A fitted model's guesses for possibly hypothetical materials (not first-principles results)

Q: What does ML-r2SCAN give for AgBaIrMg (space group R3m)?
A: The reflectance at 633 nm is 51.3 %.